Estimated by a model fitted to DFT

- CsCl-type YbPd(110) deposited on bixbyite lutetium oxide (110): ML-predicted r2SCAN+rVV10 (remark: this method failed a lab check: work of separation) work of separation 1.5 J/m^2
- I-42d MgSiAs2(100) on P63/mmc K3Sb(0001): ML-predicted r2SCAN+rVV10 work of separation 1.1 J/m^2
- rhodium(001)/Ta-terminated tungsten carbide-structured tantalum nitride (10−11): ML-predicted r2SCAN+rVV10 (remark: this method has passed no lab check, and failed one on pairs that react) work of separation 5.4 J/m^2
- P-3m1 Ta2C(0001) on 4H SiC(0001)B: ML-predicted r2SCAN+rVV10 (remark: this method failed a lab check: work of separation) work of separation 5.7 J/m^2
- R-3c LaCuO3(01-12) on P21/m ZrSe3(001): ML-predicted r2SCAN+rVV10 (remark: this method failed a lab check: work of separation) work of separation 0.6 J/m^2
- γ-Ni(111) deposited on orthorhombic lead bromide (101): ML-predicted r2SCAN+rVV10 (remark: this method failed a lab check: work of separation) work of separation 0.9 J/m^2
- I4/mmm NbPd3(101) on Pnma Sn2S3(001): ML-predicted r2SCAN+rVV10 (remark: this method failed a lab check: work of separation) work of separation 3.3 J/m^2
- Fm-3m HgF2(110) on Cc Cu2SiSe3(010): ML-predicted r2SCAN+rVV10 work of separation 1.8 J/m^2
- orthorhombic scandium monosilicide (010) deposited on cubic rubidium hexachloroplumbate (111): ML-predicted r2SCAN+rVV10 (remark: this method failed a lab check: work of separation) work of separation 2.5 J/m^2
- cubic copper tantalum selenide (110) deposited on cubic germanium(110): ML-predicted r2SCAN+rVV10 work of separation 0.9 J/m^2
- spinel zinc chromite (100) deposited on cubic barium stannate (100): ML-predicted r2SCAN+rVV10 work of separation 2 J/m^2
- B2 HoHg(100) deposited on tetragonal CoPt(001): ML-predicted r2SCAN+rVV10 work of separation 4.3 J/m^2